{"formula": "amorphous Si84Y10Al6 oxynitride with 79% N", "xc": "ML-r2SCAN with HSE06's shift", "remark": "a learned potential made the glass; this method failed a lab check", "estimated band gap energy by the Tauc method [eV]": 4.5}
{"formula": "amorphous Te-Ta-Se (33 at.% Ta and 12 at.% Se, balance Te)", "xc": "ML-r2SCAN with HSE06's shift", "remark": "a learned potential made the glass; this method failed a lab check", "estimated band gap energy by the Tauc method [eV]": 1.4}
{"formula": "amorphous In-Se-Ge-S (37 at.% Se, 10 at.% Ge and 8 at.% S, balance In)", "xc": "ML-r2SCAN with HSE06's shift", "remark": "a learned potential made the glass; this method failed a lab check", "estimated band gap energy by the Tauc method [eV]": 0.6}
{"formula": "amorphous Si-Mg-O (cation ratio Si:Mg = 65:35)", "xc": "ML-r2SCAN with HSE06's shift", "remark": "a learned potential made the glass; this method failed a lab check", "estimated band gap energy by the Tauc method [eV]": 6.2}
{"formula": "amorphous Hf77Ba23 oxynitride with 37% N", "xc": "ML-r2SCAN with HSE06's shift", "remark": "a learned potential made the glass; this method failed a lab check", "estimated band gap energy by the Tauc method [eV]": 3.4}
{"formula": "SiHfAlON glass (19 at.% Si, 9.9 at.% Hf, 9.1 at.% Al, 42.7 at.% O and 19.2 at.% N)", "xc": "ML-r2SCAN with HSE06's shift", "remark": "a learned potential made the glass; this method failed a lab check", "estimated band gap energy by the Tauc method [eV]": 4.5}
{"formula": "amorphous Zn-W-Al-O (cation ratio Zn:W:Al = 42:34:24)", "xc": "ML-r2SCAN with HSE06's shift", "remark": "a learned potential made the glass; this method failed a lab check", "estimated band gap energy by the Tauc method [eV]": 4.3}
{"formula": "amorphous Zn₃₇.₂B₁₃.₁O₃₅.₈N₁₃.₉", "xc": "ML-r2SCAN with HSE06's shift", "remark": "a learned potential made the glass; this method failed a lab check", "estimated band gap energy by the Tauc method [eV]": 2.8}
{"formula": "amorphous Al₂₂.₅Hf₁₁.₂La₉.₅O₂₉.₅N₂₇.₃", "xc": "ML-r2SCAN with HSE06's shift", "remark": "a learned potential made the glass; this method failed a lab check", "estimated band gap energy by the Tauc method [eV]": 3.8}
{"formula": "amorphous Sb-W-Se-Ge (30 at.% W, 30 at.% Se and 9 at.% Ge, balance Sb)", "xc": "ML-r2SCAN with HSE06's shift", "remark": "a learned potential made the glass; this method failed a lab check", "estimated band gap energy by the Tauc method [eV]": 1.4}
{"formula": "amorphous Si40Hf38Zr22 oxide", "xc": "ML-r2SCAN with HSE06's shift", "remark": "a learned potential made the glass; this method failed a lab check", "estimated band gap energy by the Tauc method [eV]": 5.6}
{"formula": "amorphous Y60Zr24Al16 oxide", "xc": "ML-r2SCAN with HSE06's shift", "remark": "a learned potential made the glass; this method failed a lab check", "estimated band gap energy by the Tauc method [eV]": 5.4}
{"formula": "amorphous Fe64Ca18P18 oxide", "xc": "ML-r2SCAN with HSE06's shift", "remark": "a learned potential made the glass; this method failed a lab check", "estimated band gap energy by the Tauc method [eV]": 4.2}
{"formula": "amorphous Bi76La24 oxide", "xc": "ML-r2SCAN with HSE06's shift", "remark": "a learned potential made the glass; this method failed a lab check", "estimated band gap energy by the Tauc method [eV]": 3.0}
{"formula": "amorphous Sn-Se-In (17 at.% Se and 11 at.% In, balance Sn)", "xc": "ML-r2SCAN with HSE06's shift", "remark": "a learned potential made the glass; this method failed a lab check", "estimated band gap energy by the Tauc method [eV]": 0.3}
{"formula": "amorphous Ge-S-Te-Se (23 at.% S, 19 at.% Te and 9 at.% Se, balance Ge)", "xc": "ML-r2SCAN with HSE06's shift", "remark": "a learned potential made the glass; this method failed a lab check", "estimated band gap energy by the Tauc method [eV]": 0.6}